Task: estimate the ML-DFT-r2SCAN result for GaNiB (Cmcm).
Answer: longitudinal sound velocity 6.15 km/s

Task: estimate the ML-r²SCAN+U result for TlK<sub>3</sub>O<sub>3</sub> (#12).
Answer: longitudinal sound velocity 3.54 km/s

Task: estimate the ML-r²SCAN+rVV10 result for Mg<sub>4</sub>Te<sub>3</sub>Se (#65).
Answer: longitudinal sound velocity 4.61 km/s

Task: estimate the ML-DFT-r2SCAN result for NdMnN2 (Pmmn).
Answer: longitudinal sound velocity 6.56 km/s

Task: estimate the ML-r²SCAN+rVV10 result for Co<sub>2</sub>Cs<sub>3</sub>Cl<sub>9</sub> (#194).
Answer: longitudinal sound velocity 2.82 km/s

Q: What does ML-r²SCAN+rVV10 give for Ta4MoS10 (Fmmm)?
A: The longitudinal sound velocity is 3.82 km/s.

Task: estimate the ML-DFT-r2SCAN result for W<sub>2</sub>NiZr<sub>2</sub> (#71).
Answer: longitudinal sound velocity 4.91 km/s

Q: What does ML-DFT-r2SCAN give for IrNi<sub>3</sub>Y<sub>2</sub> (#149)?
A: The longitudinal sound velocity is 4.71 km/s.

Task: estimate the ML-DFT-r2SCAN result for Mg6Sc5W4 (P321).
Answer: longitudinal sound velocity 4.52 km/s

Q: What does ML-DFT-r2SCAN give for Rh<sub>3</sub>PdV<sub>2</sub>Hf (#166)?
A: The longitudinal sound velocity is 5.27 km/s.

Task: estimate the ML-DFT-r2SCAN result for La<sub>2</sub>N<sub>4</sub> (#71).
Answer: longitudinal sound velocity 5.35 km/s

Task: estimate the ML-r²SCAN+U result for MnMgPO<sub>6</sub> (#163).
Answer: longitudinal sound velocity 8.00 km/s